Surrogate-model predictions

compound	theory	remark	work of separation [J/m²]
InAs(110) deposited on MgRh2O4(110)	ML-predicted r2SCAN+rVV10	-	2.3
Fm-3m Ir(110) on I222 Ag2BaSnS4(001)	ML-predicted r2SCAN+rVV10	this method failed a lab check: work of separation	2.2
CuAl2(101) deposited on Sc2C(0001)	ML-predicted r2SCAN+rVV10	-	2.9
Na(110)/HfO2(110) (polar orthorhombic hafnia structure) interface	ML-predicted r2SCAN+rVV10	this method failed a lab check: a work of adhesion's change between two substrates	0.9
Pm-3m TmMg(100) on Fd-3m YNi2(100)	ML-predicted r2SCAN+rVV10	-	2.9
ZnF2(101) deposited on MgH2(110)	ML-predicted r2SCAN+rVV10	-	1.5
TiRu(110) deposited on NdS(100)	ML-predicted r2SCAN+rVV10	-	2.2
Pt(111) deposited on TiAl(110)	ML-predicted r2SCAN+rVV10	-	5.2
In(101)/KBr(001) (rock salt type) interface	ML-predicted r2SCAN+rVV10	this method failed a lab check: a work of adhesion's change between two substrates	0.3
P63/mcm Hf5Ge3(10-10) on Fm-3m SrTe(100)	ML-predicted r2SCAN+rVV10	this method failed a lab check: work of separation	1.3
Cmcm BaPd(010) on Fm-3m LuS(100)	ML-predicted r2SCAN+rVV10	-	0.6
YH2(110) deposited on ZnSe2(110)	ML-predicted r2SCAN+rVV10	this method failed a lab check: work of separation	2.7
AuZn(111) deposited on Ge(110)	ML-predicted r2SCAN+rVV10	this method failed a lab check: work of separation	1.9
Ru(0001)/TiB(210) (FeB type) interface	ML-predicted r2SCAN+rVV10	this method has passed no lab check, and failed one on pairs that react	5.7
Fd-3m YRh2(111) on Fd-3m YIr2(111)	ML-predicted r2SCAN+rVV10	-	4.9
La(001) on HfSi2(111) (C49 structure)	ML-predicted r2SCAN+rVV10	this method has passed no lab check, and failed one on pairs that react	2.9